Machine-learning estimates, not calculations

Compound & Method & Remark & Result \\
\hline
cubic SrF$_2$(111) covered by hexagonal LaZn$_5$(0001) & ML-r2SCAN+rVV10 & this method failed a lab check: work of separation & work of separation per unit area 0.5 J/m^2 \\
cubic BN(110) covered by tetragonal BaTiO$_3$(110) & ML-r2SCAN+rVV10 & - & work of separation per unit area 1.5 J/m^2 \\
I4/mcm CoSn2(100) on I-42d AgInS2(110) & ML-r2SCAN+rVV10 & this method failed a lab check: work of separation & work of separation per unit area 0.8 J/m^2 \\
Fm-3m LaBi(100) on Fm-3m Cs2ZrCl6(100) & ML-r2SCAN+rVV10 & this method failed a lab check: work of separation & work of separation per unit area 0.2 J/m^2 \\
F-43m TaRuSb(110) on P21/c Sr2B2O5(001) & ML-r2SCAN+rVV10 & - & work of separation per unit area 1.3 J/m^2 \\
orthorhombic Sb$_2$Se$_3$(100) covered by tetragonal Pt$_2$Si(100) & ML-r2SCAN+rVV10 & this method failed a lab check: work of separation & work of separation per unit area 1 J/m^2 \\
cubic PdAs$_2$(111) covered by tetragonal TiAl(101) & ML-r2SCAN+rVV10 & - & work of separation per unit area 2.9 J/m^2 \\
cubic Mg$_2$Sn(111) covered by cubic ScRh$_3$(111) & ML-r2SCAN+rVV10 & this method failed a lab check: work of separation & work of separation per unit area 2.2 J/m^2 \\
hexagonal Ho(0001) covered by orthorhombic IrGe(001) & ML-r2SCAN+rVV10 & - & work of separation per unit area 3.9 J/m^2 \\
cubic SrMg(110) covered by cubic InTe(100) & ML-r2SCAN+rVV10 & - & work of separation per unit area 1.4 J/m^2 \\
Pm-3m MgPd(111) on P312 SrGeTeO6(11-22) & ML-r2SCAN+rVV10 & this method failed a lab check: work of separation & work of separation per unit area 2.2 J/m^2 \\
Ti(0001) bonded to fluorite-type SrF$_2$(110) & ML-r2SCAN+rVV10 & this method failed a lab check: a work of adhesion's change between two substrates & interface separation energy 0.9 J/m^2 \\
Fm-3m NbN(100) on Pbca HfO2(001) & ML-r2SCAN+rVV10 & this method failed a lab check: work of separation & work of separation per unit area 1.8 J/m^2 \\
P63/mmc Mo2GaC(0001) on Fm-3m Rh2P(100) & ML-r2SCAN+rVV10 & - & work of separation per unit area 5.5 J/m^2 \\
cubic Cu$_3$NbSe$_4$(100) covered by tetragonal Gd$_2$BiO$_2$(001) & ML-r2SCAN+rVV10 & this method failed a lab check: work of separation & work of separation per unit area 1.8 J/m^2 \\
film of Tl(0001) (P63/mmc) on Tl2PtCl6(111) (Fm-3m) & ML-r2SCAN+rVV10 & this method failed a lab check: work of separation & work of separation per unit area 0.6 J/m^2 \\
cubic Ir(100) covered by hexagonal Ti$_2$GaN(10-10) & ML-r2SCAN+rVV10 & - & work of separation per unit area 3.7 J/m^2 \\
rhombohedral NiTiO$_3$(0001) covered by trigonal TiTe$_2$(0001) & ML-r2SCAN+rVV10 & this method failed a lab check: work of separation & work of separation per unit area 0.7 J/m^2 \\
AgMg(110) on Ga2O3(010) (β-gallia structure) & ML-r2SCAN+rVV10 & this method failed a lab check: a work of adhesion's change between two substrates & interface separation energy 2.3 J/m^2 \\
cubic Fe(110) covered by TiSi$_2$(111) [Fddd] & ML-r2SCAN+rVV10 & - & work of separation per unit area 3.9 J/m^2 \\
tetragonal Cu$_2$HgSiTe$_4$(110) covered by tetragonal CuPN$_2$(101) & ML-r2SCAN+rVV10 & - & work of separation per unit area 1 J/m^2 \\
orthorhombic GdScO$_3$(100) covered by cubic ThTe(110) & ML-r2SCAN+rVV10 & this method failed a lab check: work of separation & work of separation per unit area 1.9 J/m^2 \\
Fm-3m Pb(111) on R3m InSe(0001) & ML-r2SCAN+rVV10 & this method failed a lab check: work of separation & work of separation per unit area 0.4 J/m^2 \\
Fm-3m Ni(100) on R-3m NaErS2(10-14) & ML-r2SCAN+rVV10 & this method failed a lab check: work of separation & work of separation per unit area 1.7 J/m^2 \\